{"compound": "Cu3POSe3", "space_group": "Cm", "system": "F on O's site, in the growth that favours it most", "method": "ML-r2SCAN with HSE06 band edges", "remark": "further charges may be stable", "formation energy with Fermi level in mid gap [eV]": 0.79}
{"compound": "Y₂BiO₂(001) (I4/mmm)/CaSnF₆(011̄2) (R3̄) interface", "method": "ML-r2SCAN+rVV10 with HSE06 band edges", "remark": "this method failed a lab check", "electron barrier [eV]": 0.48}
{"compound": "monoclinic ZrCu₂Te₂Se", "space_group": "C2/m", "method": "ML-r2SCAN meta-GGA", "predicted band gap [eV]": 0.25}
{"compound": "tetragonal Mn₂Na₆Cl₇F₇", "space_group": "I4/mmm", "method": "ML-HSE06 hybrid DFT", "predicted band gap [eV]": 2.26}
{"compound": "rhombohedral Rb₈HBr₄F₃", "space_group": "R3̄m", "system": "Br interstitial", "method": "ML-r2SCAN with HSE06 band edges", "remark": "further charges may be stable", "transition level above valence band (+1/0) [eV]": 1.22}
{"compound": "MgP2", "space_group": "I4122", "system": "interstitial P", "method": "ML-HSE06 hybrid DFT", "remark": "further charges may be stable", "transition level above valence band (+1/0) [eV]": 1.04}
{"compound": "orthorhombic NdScTe₃", "space_group": "Pnma", "system": "Te-on-Nd antisite", "method": "ML-r2SCAN+rVV10 with HSE06 band edges", "remark": "further charges may be stable; 4f levels left out", "transition level above valence band (+1/0) [eV]": 0.23}
{"compound": "rhombohedral SnTiS₂", "space_group": "R3̄m", "method": "ML-HSE06 hybrid DFT", "predicted band gap [eV]": 0.00}
{"compound": "rhombohedral PoSnB₂O₆", "space_group": "R3̄", "method": "ML-r2SCAN meta-GGA", "static dielectric constant": 33.0}
{"compound": "In₀.₁₈₇₅Ga₀.₈₁₂₅As₀.₅₆₂₅P₀.₄₃₇₅/In₀.₀₆₂₅Al₀.₃₁₂₅Ga₀.₆₂₅As heterojunction (substrate: GaAs(001))", "method": "ML-HSE06 + spin-orbit coupling", "remark": "this method failed a lab check", "hole barrier from the first layer into the second [eV]": -0.02}
{"compound": "K3LiPu2O9", "space_group": "P-3m1", "method": "ML-r2SCAN meta-GGA", "hole mass [m_e]": 4.4}
{"compound": "monoclinic InZnCo₃(010)", "space_group": "P2₁/m", "method": "ML-r2SCAN meta-GGA", "work function [eV]": 4.54}
{"compound": "monoclinic ZrInF₇", "space_group": "P2₁/c", "method": "ML-r2SCAN meta-GGA", "predicted band gap [eV]": 6.44}
{"compound": "2L-FePS₃", "method": "ML-r2SCAN+rVV10", "remark": "this method failed a lab check", "work of separation [J/m²]": 0.269}
{"compound": "MgTiO2", "space_group": "P63/mmc", "method": "ML-HSE06 hybrid DFT", "electronic permittivity": 7.20}
{"compound": "Hf3Bi on amorphous Al2O3 with 4.5 O/nm² between them", "method": "ML-r2SCAN meta-GGA", "remark": "a learned potential made the glass; this method failed a lab check", "effective work function [eV]": 3.70}
{"compound": "orthorhombic HgCuTeBr", "space_group": "Pmma", "system": "H at an interstitial site", "method": "an ML model of the study of a defect (r2SCAN, against HSE06's band edges)", "remark": "further charges may be stable", "defect's formation energy in mid-gap, under the growth that favours it [eV]": 1.45}
{"compound": "glassy (SiO₂)₀.₆₅₆(MgO)₀.₂₆₉(Al₂O₃)₀.₀₇₅", "method": "ML-r2SCAN+rVV10", "remark": "a learned potential made the glass", "Young's modulus [GPa]": 84}
{"compound": "triclinic Ga₁₇SbO₄₂As₆", "space_group": "P1", "system": "single Sb ↔ As site swap, charge: 0", "method": "ML-r2SCAN meta-GGA", "energy to exchange two nearby atoms [eV]": 1.40}
{"compound": "monoclinic PuY₂Li₃Te₆", "space_group": "C2/m", "method": "ML-HSE06 hybrid DFT", "predicted band gap [eV]": 1.65}
{"compound": "2L-Li₂Sn(OH)₆", "method": "ML-r2SCAN+rVV10", "remark": "this method failed a lab check", "work of separation [J/m²]": 0.463}
{"compound": "triclinic InBiY₂O₇(010)", "space_group": "P1̄", "method": "ML-r2SCAN meta-GGA", "ionization potential [eV]": 6.29}
{"compound": "Ho₂O₂Se(011̄1) (P3̄m1) on top of HoS(100) (Fm3̄m)", "method": "ML-r2SCAN+rVV10", "remark": "this method failed a lab check", "work of separation [J/m²]": 1.09}
{"compound": "KMgH₃(110) (Pm3̄m) on MoSe₂(0001) (P6₃/mmc)", "method": "ML-r2SCAN+rVV10 with HSE06 band edges", "valence offset (film less substrate) [eV]": -0.82}
{"compound": "glassy (In₂O₃)₀.₇₈₂(SnO₂)₀.₁₈₂(Al₂O₃)₀.₀₃₆", "method": "ML-r2SCAN meta-GGA", "remark": "a learned potential made the glass", "static dielectric constant": 15.8}
{"compound": "Cs2K4Pt2O7F", "space_group": "P21", "method": "ML-r2SCAN meta-GGA", "predicted band gap [eV]": 0.34}
{"compound": "tetragonal Mg₂ScCa", "space_group": "P4/mmm", "method": "ML-r2SCAN meta-GGA", "bulk modulus [GPa]": 35.7}
{"compound": "monoclinic TiBa₂S₄", "space_group": "P2₁/m", "system": "Nb substitutional on Ti", "method": "ML-r2SCAN+rVV10 with HSE06 band edges", "remark": "further charges may be stable", "transition level above valence band (+1/0) [eV]": 2.53}
{"compound": "cubic Cd₂La₃B", "space_group": "P4₁32", "method": "ML-r2SCAN meta-GGA", "shear modulus [GPa]": 17.6}
{"compound": "TaC(100)/single-layer PdSe₂ contact", "method": "ML-r2SCAN+rVV10", "unrelaxed work of separation [J/m²]": 1.49}
{"compound": "amorphous Al35Nb34Ni31 oxide", "method": "ML-r2SCAN with HSE06's shift", "remark": "a learned potential made the glass; this method failed a lab check", "predicted Tauc gap [eV]": 4.26}
{"compound": "Sc5Ta4GeC6", "space_group": "C2/m", "method": "ML-r2SCAN meta-GGA", "formation energy [eV/atom]": -0.74}